Formula & Symmetry & Theory & Direct absorption at 589 nm [per μm] \\
\hline
RbLiPaBr6 & P-31c & ML-r2SCAN+rVV10 shifted to the HSE06 gap & 0.0 \\